MgGeN2 (Pna21, orthorhombic), nickel substitutional on germanium by ML-r2SCAN with HSE06 band edges (remark: further charges may be stable) → acceptor ionization energy (0/−) 1.79 eV
SrO2 (C2/c), N on O's site by ML-HSE (remark: further charges may be stable) → acceptor ionization energy (0/−) 3.11 eV
silver zinc indium telluride (AgZn2InTe4) (I-42m, tetragonal), tin substitutional on indium by ML-HSE (remark: further charges may be stable) → acceptor ionization energy (0/−) 1.35 eV
cesium beryllium zinc hydride (Cs9BeZn3H17) (R-3m, rhombohedral), lithium substitutional on beryllium by ML-r2SCAN with HSE06 band edges (remark: further charges may be stable) → acceptor ionization energy (0/−) 1.38 eV
ScPSe3S (P-1, triclinic), fluorine substitutional on selenium by ML-r2SCAN+rVV10 with HSE06 band edges (remark: further charges may be stable) → acceptor ionization energy (0/−) 1.12 eV
copper magnesium tin sulfide (Cu2MgSnS4) (I-42m, tetragonal), nitrogen substitutional on sulfur by ML-DD-RSH-CAM (remark: further charges may be stable) → acceptor ionization energy (0/−) 1.52 eV
lanthanum aluminum tungsten nitride (La2AlWN5) (P21/m, monoclinic), iron substitutional on lanthanum by ML-HSE (remark: further charges may be stable) → acceptor ionization energy (0/−) 1.35 eV
silver cadmium scandium sulfide (AgCd2ScS4) (Pmn21, orthorhombic), antisite silver on the cadmium sublattice by ML-r2SCAN with HSE06 band edges (remark: further charges may be stable) → acceptor ionization energy (0/−) 0.73 eV
Ba2Si3O8 (P21, monoclinic), aluminum substitutional on silicon by ML-r2SCAN with HSE06 band edges (remark: further charges may be stable) → acceptor ionization energy (0/−) 1.30 eV
BaYCuSe3 (Cmcm), N on Se's site by ML-DD-RSH-CAM (remark: further charges may be stable) → acceptor ionization energy (0/−) 0.52 eV
potassium neodymium sulfide (KNdS2) (R-3m, rhombohedral), carbon substitutional on sulfur by ML-r2SCAN+rVV10 with HSE06 band edges (remark: further charges may be stable; 4f levels left out) → acceptor ionization energy (0/−) 1.92 eV
CuAuGeSe3 (Iba2, orthorhombic), germanium vacancy by ML-r2SCAN with HSE06 band edges (remark: further charges may be stable) → acceptor ionization energy (0/−) 0.23 eV